Properties predicted by machine learning for possibly hypothetical materials:

Q: What does ML-r²SCAN give for V/In site exchange in Ge₂In₅V₃ in Ibam (charge: 0)?
A: The defect formation energy E_form of a closely spaced antisite pair is 1.58 eV.

Q: What does ML-r²SCAN+rVV10 give for K/Pb site exchange in Cl₅KPb₂ in Fddd (charge: 0)?
A: The defect formation energy E_form of a closely spaced antisite pair is 0.23 eV.

Q: What does ML-r²SCAN+rVV10 give for P/O site exchange in Mg₂O₆P₂ in R-3 (charge: 0)?
A: The defect formation energy E_form of a closely spaced antisite pair is 8.65 eV.

Task: estimate the ML-r²SCAN+rVV10 result for Zr and K on each other's sites in K2ZrSnTe4 in P2/c (charge: 0).
Answer: defect formation energy E_form of a closely spaced antisite pair 1.62 eV

Q: What does ML-r²SCAN+U give for Fe/Li site exchange in FeLiO₂ in P4₁2₁2 (charge: 0)?
A: The defect formation energy E_form of a closely spaced antisite pair is 1.32 eV.

Task: estimate the ML-r²SCAN result for Pd/In site exchange in InMnPd in P4/nmm (charge: 0).
Answer: defect formation energy E_form of a closely spaced antisite pair 1.07 eV

Task: estimate the ML-r²SCAN result for Rh/Zn site exchange in Nb₂Rh₄Zn₃ in C2/m (charge: 0).
Answer: defect formation energy E_form of a closely spaced antisite pair 0.45 eV

Q: What does ML-r²SCAN+rVV10 give for S/Te site exchange in In₂S₂Te in I4₁md (charge: 0)?
A: The defect formation energy E_form of a closely spaced antisite pair is 0.22 eV.